Estimated by a model fitted to DFT

Compound	Functional	Remark	Result
R-3c InF3(0001) on P41212 SiO2(101)	ML-r2SCAN+rVV10	-	work of separation (WoS) 1.99 J/m2
C(0001) [P63/mmc]/CuSe2(010) [Pnnm] junction	ML-r2SCAN+rVV10	-	work of separation (WoS) 0.28 J/m2
Ta5N6(0001) [P63/mcm]/PdCoO2(0001) [R-3m] junction	ML-r2SCAN+rVV10	-	work of separation (WoS) 4.85 J/m2
YScO3(001) [Pnma]/InS(100) [Pnnm] junction	ML-r2SCAN+rVV10	-	work of separation (WoS) 1.12 J/m2
RuB2(100) [Pmmn]/GaGeTe(0001) [R-3m] junction	ML-r2SCAN+rVV10	this method failed a lab check: work of separation	work of separation (WoS) 0.66 J/m2
Fm-3m Pd(100) on P42/mnm MgF2(101)	ML-r2SCAN+rVV10	this method failed a lab check: work of separation	work of separation (WoS) 0.59 J/m2
Cr2AlC(0001) [P63/mmc]/Zr3Te(101) [I-4] junction	ML-r2SCAN+rVV10	-	work of separation (WoS) 3.4 J/m2
Os(0001) on RhSi(001) (FeSi structure)	ML-r2SCAN+rVV10	this method has passed no lab check, and failed one on pairs that react	interfacial cleavage energy 4.05 J/m2
Zn2SnO4(010) [Imma] [spinel (110)]/ZnSe2(110) [Pa-3] junction	ML-r2SCAN+rVV10	-	work of separation (WoS) 0.98 J/m2
NbSe2(0001) [P63/mmc]/HoHg(111) [Pm-3m] junction	ML-r2SCAN+rVV10	-	work of separation (WoS) 2.27 J/m2
BaO(001)/Sb(0001) interface	ML-r2SCAN+rVV10	this method failed a lab check: a work of adhesion's change between two substrates	interfacial cleavage energy 0.37 J/m2
VN(100) [Fm-3m]/BaMoO4(101) [I41/a] junction	ML-r2SCAN+rVV10	this method failed a lab check: work of separation	work of separation (WoS) 0.49 J/m2